1. La2YCo9 (space group R-3m): ML-DFT (r2SCAN) transverse sound velocity 1.58 km s⁻¹